Predictions of a model fitted to DFT for materials that may not exist (not simulated directly):

[ML-r²SCAN with HSE06 band edges] AlGaN2(0001)/lanthanum monogermanide interface (remark: this method failed a lab check): electron barrier = 0.85 eV
[ML-r²SCAN+rVV10 with HSE06 band edges] AgGaP2Se6 in P-31c, As_Se center (remark: further charges may be stable): transition level above valence band (+1/0) = 0.21 eV
[ML-r²SCAN+rVV10] Cu2Ge3Se in P63/mmc, (10-13) slab: work function = 4.73 eV
[ML-r²SCAN+rVV10] MnTe in bilayer form (remark: this method failed a lab check): work of separation = 0.318 J/m²
[ML-DFT (r2SCAN)] Ti3W on zirconia (remark: a learned potential made the glass): unrelaxed work of separation = 4.30 J/m²
[ML-r²SCAN+rVV10 with HSE06 band edges] tetragonal copper indium sulfide (110) with a cubic magnesium selenide (100) overlayer, lattice match 2: valence offset (film less substrate) = -0.64 eV
[ML-HSE06 + spin-orbit coupling] SiGe (Ge fraction 0.25)/SiGe (Ge fraction 0.75) heterostructure, strained to Si0.5Ge0.5 (001) (remark: this method failed a lab check): hole barrier from the first layer into the second = -0.41 eV
[ML-DFT (r2SCAN)] crystalline Al3Tc on zirconia (remark: a learned potential made the glass): unrelaxed work of separation = 2.23 J/m²